Neural-network predictions for possibly hypothetical materials (not calculations).

formula  space group  functional  electronic density of states at the Fermi level N(EF) [per eV per atom]
intermetallic Al₆CoCu₄Ni₇  Amm2, no. 38  ML-r2SCAN  0.402
LiTiVCu4Si3Pt  Fmmm  ML-r2SCAN  0.315
Nb6NiZn2  P-62m  ML-r2SCAN  0.76
Y₄V₃Sb₃Rh₈Se₂  Pnma, no. 62  ML-r2SCAN  0.477
Y2Cr2SnPt2  Cm  ML-r2SCAN  0.470
intermetallic Ca₅La₈Sc₅Au₂  P4/mmm, no. 123  ML-r2SCAN  0.98
calcium scandium gold germanide Ca₂ScAu₄Ge₃  P4̄m2, no. 115  ML-r2SCAN  0.404
scandium potassium selenide ScK₄Se₈  P6₃/mmc, no. 194  ML-r2SCAN+rVV10  0.221
intermetallic Ag₃Mn₂Au₂  C2/m, no. 12  ML-r2SCAN  0.304
Ca₂Mn₂CuBi₂Rh  P4₂/mmc, no. 131  ML-r2SCAN  0.264
ordered Ta₂NbSi₀.₅Ge₁.₅  P6̄m2, no. 187  ML-r2SCAN  0.424
SrYCu10  Pmmm  ML-r2SCAN  0.463
barium copper telluride Ba₂CuTe₄  P4̄m2, no. 115  ML-r2SCAN  0.272
Ba₂BiGeS₅  Cmc2₁, no. 36  ML-r2SCAN+rVV10  0.0682
Ce7Mg7PN  P-3m1  ML-r2SCAN  0.94
gallium magnesium scandium oxide Ga₄MgSc₃O₁₂  P1̄, no. 2  ML-r2SCAN+U  0.300